Values estimated by a neural network for possibly hypothetical materials.

Task: estimate the ML-HSE06 with spin–orbit coupling result for the Al0.6875In0.3125N/AlN interface, strained to GaN (0001) (remark: this method failed a lab check).
Answer: CBO (AlN − In0.3125Al0.6875N) 1.57 eV

Task: estimate the ML-HSE06 with spin–orbit coupling result for the In0.125Al0.6875Ga0.1875N/Ga0.625Al0.375N interface, strained to In0.125Al0.875N (0001) (remark: this method failed a lab check).
Answer: CBO (Al0.375Ga0.625N − In0.125Al0.6875Ga0.1875N) 0.05 eV

Q: What does ML-HSE06 with spin–orbit coupling give for the Ga0.1875Al0.8125As/Al0.6875In0.3125P interface, strained to GaAs (001) (remark: this method failed a lab check)?
A: The CBO (In0.3125Al0.6875P − Al0.8125Ga0.1875As) is -0.24 eV.

Q: What does ML-HSE06 with spin–orbit coupling give for Si0.90625Ge0.09375/Si0.28125Ge0.71875 on Si(001) (remark: this method failed a lab check)?
A: The CBO (Si0.28125Ge0.71875 − Si0.90625Ge0.09375) is 0.23 eV.